Surrogate-model predictions

With ML-predicted HSE06, we obtain for C on the O sublattice in the first coordination shell of one Fe atom in an interstitial position in monoclinic HfO2 (remark: shallow levels aren't counted) a 0/-1 charge-state transition energy above the VBM of 3.57 eV.